# Estimates from a network trained on simulations for known or invented materials

1. ScRuAuZn in Pmmm, Au vacancy (V_Au) diffusion, path: the easiest: ML-r2SCAN on a learned potential's paths barrier height for migration 1.60 eV
2. LaSi on SiGe(110): ML-r2SCAN with HSE06 band edges (remark: this method failed a lab check) φBn 0.68 eV
3. MnAlIn2Pd11Rh in R-3m: ML-r2SCAN plasma frequency ωp 3.76 eV
4. C24H38N8O8 in P-1: ML-r2SCAN+rVV10 hole eff. mass 13.1 m_0